Estimated by a model fitted to DFT

ML-estimated r²SCAN+rVV10 gives I4/mmm Ba2HfS4(110) on I222 Ag2BaSnS4(010) a work of separation of 0.7 J/m².

ML-estimated r²SCAN+rVV10 predicts that a film of Co₂MnSi(110) [Fm3̄m] on YPt₂(110) [Fd3̄m] has a work of separation of 3.4 J/m².